Surrogate-model predictions

compound & symmetry & case & method & result \\
\hline
3C-SiC & F-43m & F$_\text{i}$-P$_\text{Si}$ pair & ML-estimated HSE06 & E$_{bind}$ (isolated defects minus complex) for P$_\text{Si}^{+1}$ + F$_\text{i}^{-1}$ → (P$_\text{Si}$–F$_\text{i}$)$^{0}$ 0.41 eV \\
α-quartz SiO$_2$ & - & Sn$_\text{Si}$-As$_\text{O}$ pair & ML-predicted HSE06 & E$_{bind}$ (isolated defects minus complex) for As$_\text{O}^{-1}$ + Sn$_\text{Si}^{-1}$ → (As$_\text{O}$–Sn$_\text{Si}$)$^{-2}$ -0.41 eV \\
wurtzite GaN & - & H$_\text{i}$-Ga$_\text{i}$ pair & ML-HSE06 & E$_{bind}$ (isolated defects minus complex) for Ga$_\text{i}^{+3}$ + H$_\text{i}^{+1}$ → (Ga$_\text{i}$–H$_\text{i}$)$^{+4}$ -0.98 eV \\
polar orthorhombic HfO$_2$ & Pca2$_1$ & Si$_\text{Hf}$-Sc$_\text{Hf}$ pair & ML-estimated HSE06 & E$_{bind}$ (isolated defects minus complex) for Sc$_\text{Hf}^{+1}$ + Si$_\text{Hf}^{+1}$ → (Sc$_\text{Hf}$–Si$_\text{Hf}$)$^{+2}$ 0.37 eV \\
alpha-Al2O3 & R-3c & B on Al's site next to N on O's site & estimated HSE06 & E$_{bind}$ (isolated defects minus complex) for B$_\text{Al}^{0}$ + N$_\text{O}^{+3}$ → (B$_\text{Al}$–N$_\text{O}$)$^{+3}$ 2.76 eV \\
zinc-blende Si$_{0.5}$Ge$_{0.5}$ & - & Se$_\text{Si}$-Sb$_\text{Si}$ pair, an ordered alloy & surrogate HSE06 & E$_{bind}$ (isolated defects minus complex) for Sb$_\text{Si}^{+1}$ + Se$_\text{Si}^{+1}$ → (Sb$_\text{Si}$–Se$_\text{Si}$)$^{+2}$ -0.21 eV \\
diamond cubic Si & - & Cl$_\text{i}$-Ge$_\text{Si}$ pair & ML-estimated HSE06 & E$_{bind}$ (isolated defects minus complex) for E$_F$ at midgap -0.05 eV \\
β-Ga$_2$O$_3$ & - & Li$_\text{i}$-Sn$_\text{Ga}$ pair & ML-estimated HSE06 & E$_{bind}$ (isolated defects minus complex) for neutral pair from neutral constituents -0.27 eV \\
HfSiO$_4$ & I4$_1$/amd & Sr$_\text{Si}$-Cd$_\text{Hf}$ pair & ML-estimated HSE06 & E$_{bind}$ (isolated defects minus complex) for E$_F$ at the VBM 0.89 eV \\
β-Si3N4 & P63/m & vacancy of Si next to interstitial Be & estimated HSE06 & E$_{bind}$ (isolated defects minus complex) for V$_\text{Si}^{-4}$ + Be$_\text{i}^{+2}$ → (V$_\text{Si}$–Be$_\text{i}$)$^{-2}$ 6.64 eV \\
bixbyite In2O3 & Ia-3 & vacancy of O next to interstitial Cu & estimated HSE06 & E$_{bind}$ (isolated defects minus complex) for V$_\text{O}^{+1}$ + Cu$_\text{i}^{+1}$ + e⁻ → (V$_\text{O}$–Cu$_\text{i}$)$^{+1}$ 0.73 eV \\
monoclinic ZrO2 & P21/c & Fe on Zr's site next to Nb on Zr's site & ML-estimated HSE06 & E$_{bind}$ (isolated defects minus complex) for E$_F$ at midgap 0.26 eV \\
tetragonal rutile SnO$_2$ & - & Mg$_\text{Sn}$-Al$_\text{Sn}$ pair & ML-predicted HSE06 & E$_{bind}$ (isolated defects minus complex) for neutral pair from neutral constituents 1.01 eV \\
cubic diamond (C) & - & Be$_\text{i}$-Be$_\text{C}$ pair & surrogate HSE06 & E$_{bind}$ (isolated defects minus complex) for Be$_\text{C}^{-1}$ + Be$_\text{i}^{+1}$ → (Be$_\text{C}$–Be$_\text{i}$)$^{0}$ 3.51 eV \\
ordered Hf$_{0.5}$Zr$_{0.5}$O$_2$ & Pc & As$_\text{Zr}$-Al$_\text{Zr}$ pair, an ordered alloy & ML-HSE06 & E$_{bind}$ (isolated defects minus complex) for Al$_\text{Zr}^{0}$ + As$_\text{Zr}^{+1}$ → (Al$_\text{Zr}$–As$_\text{Zr}$)$^{+1}$ 0.4 eV \\
CuAu-type In$_{0.5}$Ga$_{0.5}$As & - & F$_\text{i}$-Mo$_\text{In}$ pair, an ordered alloy & ML-HSE06 & E$_{bind}$ (isolated defects minus complex) for neutral pair from neutral constituents 0.93 eV \\